Properties predicted by machine learning for materials that may not exist:

La₈Sn₅P₃ [R-3m]
functional: ML-r²SCAN
ω_p: 2.02 eV

AgRh₂Te₄ [Fd-3m]
functional: ML-r2SCAN+rVV10
ω_p: 2.37 eV

V₆Zn₄CoSi₃Ni₂ [Cm]
functional: ML-r²SCAN
ω_p: 1.45 eV

Sc₃PtAu₃Si₂ [P-62m]
functional: ML-r²SCAN
ω_p: 3.11 eV

Sc3AgGa5 [P-62m]
functional: ML-r²SCAN
ω_p: 3.15 eV

LaSiB [P-6m2]
functional: ML-r²SCAN
ω_p: 3.37 eV

Hf₁₂Al₅Zn₂Fe₁₆Pd [Immm]
functional: ML-r²SCAN
ω_p: 1.93 eV

palladium oxide [Fm-3m]
functional: ML-r2SCAN+rVV10
ω_p: 2.36 eV